Machine-learning estimates, not calculations

When a complex of La on the Zr sublattice and Fe at a site normally held by Zr at nearest-neighbour separation in monoclinic ZrO2 (space group P21/c) is calculated with ML-HSE06, the binding energy (attraction positive) for Fe_Zr(+1) + La_Zr(0) → Fe_Zr–La_Zr(+1) is 0.71 eV. We ran estimated HSE06 on Mg substituting for Hf next to a Nb_Hf substitution in ferroelectric orthorhombic HfO2 and found that its complex binding energy for total charge +1 is 0.44 eV. We ran surrogate r2SCAN on interstitial Ti with charge 0 in Ge (space group Fd-3m) (diamond-cubic) and found that its migration barrier is 1.2 eV. When substitutional Se on the Si site directly beside Al substituting for Si in 4H-SiC is calculated with ML-estimated HSE06, the binding energy of the complex formed via Al_Si(-1) + Se_Si(0) → Al_Si–Se_Si(-1) is 0.16 eV. When Mn on Al's site next to interstitial Mn in wurtzite AlN is calculated with estimated HSE06, the binding energy (positive if they attract) (Mn_Al(-1) + Mn_i(-1) → Mn_Al–Mn_i(-2)) is 0.87 eV. When the first-neighbour pair formed by a single Mg atom replacing Be and an interstitial Cr atom in wurtzite BeO is calculated with surrogate HSE06 (remark: shallow levels aren't counted), the +2/+1 ionization level above the VBM is 3.74 eV. When In on W's site next to Ti on W's site in bulk 2H-WS2 is calculated with ML-HSE06, the binding energy for all-neutral constituents is 0.1 eV. We ran ML-HSE06 on a complex of carbon substituting for oxygen and an iron interstitial in α-quartz SiO2 (space group P3221) and found that its stabilization energy of the pair in C_O(-2) + Fe_i(0) → C_O–Fe_i(-2) is 0.96 eV. We ran surrogate HSE06 on a complex of Ga on the Mo site and a Ni atom occupying a Mo site in 2H-MoS2 (remark: shallow levels aren't counted) and found that its thermodynamic -2/-3 level above the valence band is 0.97 eV. When Zn on the C site paired with a C vacancy [+2] in diamond is calculated with ML-predicted r2SCAN, the long-range migration barrier is 7.44 eV. When Be in place of one Ge atom next to a C_O substitution in rutile GeO2 is calculated with surrogate HSE06, the energy gain upon Be_Ge(-2) + C_O(0) → Be_Ge–C_O(-2) is -0.08 eV. When a Cu_i interstitial beside a Ni atom occupying a Ga site in β-Ga2O3 is calculated with ML-HSE06, the neutral-state association energy is 3.48 eV. We ran surrogate HSE06 on Be at a site normally held by In and one Li atom in place of a host In atom on neighbouring sites in bixbyite In2O3 and found that its binding energy (positive if they attract) (between neutral defects) is 1.35 eV. We ran ML-estimated HSE06 on S on Si's site next to interstitial vanadium (V, which isn't a vacancy) in diamond cubic Si (space group Fd-3m) and found that its binding energy (neutral pair from neutral constituents, isolated defects minus complex) is 1.65 eV. When a complex of Sn replacing a Ce atom and interstitial Fe in ceria (CeO2) is calculated with estimated HSE06 (remark: shallow levels aren't counted), the ε(+2/+1) referenced to the valence band edge is 2.38 eV. We ran ML-HSE06 on a complex of Li at an In site and Sn in place of one In atom in zinc-blende InP (space group F-43m) and found that its binding energy of the complex formed via Li_In(-2) + Sn_In(+1) → Li_In–Sn_In(-1) is 0.6 eV. We ran surrogate HSE06 on the Cl_Te-P_Te complex in zinc-blende CdTe and found that its defect-pair binding energy for Cl_Te(+1) + P_Te(-1) → Cl_Te–P_Te(0) is 0.37 eV. We ran ML-HSE06 on a complex of oxygen at a titanium site and a Ni_i interstitial in anatase TiO2 (remark: shallow levels aren't counted) and found that its ε(0/-1) referenced to the valence band edge is 3.1 eV. When W on B's site next to interstitial B in cubic BAs (space group F-43m) is calculated with ML-estimated HSE06 (remark: shallow levels aren't counted), the transition level above valence band (0/-1) is 1.7 eV. We ran ML-estimated HSE06 on Zr substituting for Al next to one S atom in place of a host O atom in α-Al2O3 and found that its binding energy, neutral complex from neutral partners is 0.31 eV. We ran surrogate HSE06 on the Cd-on-Sr substitution with the In_Ti substitutional defect as its nearest neighbour in tetragonal SrTiO3 and found that its binding energy when E_F lies at the host's own trapped hole's level is 0.11 eV. We ran ML-estimated HSE06 on a single C interstitial next to B on the Al sublattice in rhombohedral LaAlO3 (remark: shallow levels aren't counted) and found that its location of ε(0/-1) above the valence band edge is 4.07 eV. We ran ML-predicted HSE06 on C on W's site next to P on W's site in 2H-WSe2 (space group P63/mmc) (remark: shallow levels aren't counted) and found that its -2/-3 thermodynamic level (from VBM) is 1.41 eV. When Be on Ga's site next to interstitial K in zinc-blende GaAs (space group F-43m) is calculated with ML-estimated HSE06, the binding energy (positive if they attract) (Fermi level at the valence band's top) is 0.37 eV. We ran surrogate HSE06 on Sb on Sn's site next to interstitial vanadium (V, which isn't a vacancy) in rutile SnO2 (space group P42/mnm) (remark: shallow levels aren't counted) and found that its Ec − ε(+2/+3) is 0.83 eV. We ran surrogate r2SCAN on N_i in charge state -1 in Cu2O (cuprite) and found that its energy barrier for diffusion (excluding formation) is 1.08 eV. We ran ML-r2SCAN on Re_Ga bound to a nearest-neighbour Ga vacancy in charge state -2 in GaN (wurtzite) and found that its migration barrier is 2.57 eV. We ran ML-estimated HSE06 on boron in place of one yttrium atom next to a Cu_i interstitial in bixbyite Y2O3 (remark: shallow levels aren't counted) and found that its transition level above valence band (+1/-1) is 4.47 eV. When the interstitial Ag atom in the -1 charge state in orthorhombic Si2N2O is calculated with ML-estimated r2SCAN, the kinetic barrier to long-range diffusion is 0.44 eV. We ran ML-estimated HSE06 on Hf at a site normally held by Sn in the first coordination shell of the Re-on-Sn substitution in α-SnO (space group P4/nmm) and found that its energy lowering upon pairing, Hf_Sn(0) + Re_Sn(+1) → Hf_Sn–Re_Sn(+1) is 0.15 eV. We ran ML-estimated HSE06 on a Be atom occupying a Zn site paired with a Sc_Zn substitution in wurtzite ZnO and found that its complex binding energy for total charge +1 is 0.1 eV. When Li on the Ga sublattice with the Mg-on-In substitution as its nearest neighbour in InGaZnO4 (space group P2/m) (an ordered alloy) is calculated with surrogate HSE06, the binding energy of the complex formed via Li_Ga(-2) + Mg_In(-1) → Li_Ga–Mg_In(-3) is -0.7 eV.